## a-(B2O3)0.527(SiO2)0.473
ML-r2SCAN+rVV10 results
remark: a learned potential made the glass
tensile modulus: 32 GPa

## amorphous Te63B37 oxide
ML-r2SCAN+rVV10 results
remark: a learned potential made the glass
tensile modulus: 46 GPa

## a-Ti2As20Te78 (at.%)
ML-r2SCAN+rVV10 results
remark: a learned potential made the glass
tensile modulus: 19 GPa

## a-Zn4Ge36Sb13Se47 (at.%)
ML-r2SCAN+rVV10 results
remark: a learned potential made the glass
tensile modulus: 30 GPa

## a-(SnO2)0.496(Ga2O3)0.241(In2O3)0.177(SiO2)0.085
ML-r2SCAN+rVV10 results
remark: a learned potential made the glass
tensile modulus: 117 GPa

## amorphous Ga33Ge32Se35
ML-r2SCAN+rVV10 results
remark: a learned potential made the glass
tensile modulus: 61 GPa

## a-(HfO2)0.476(ZrO2)0.27(SiO2)0.173(B2O3)0.081
ML-r2SCAN+rVV10 results
remark: a learned potential made the glass
tensile modulus: 115 GPa

## amorphous Co51B32Ta17
ML-r2SCAN meta-GGA results
remark: a learned potential made the glass; the modulus is about 15% above a fully relaxed glass's
tensile modulus: 226 GPa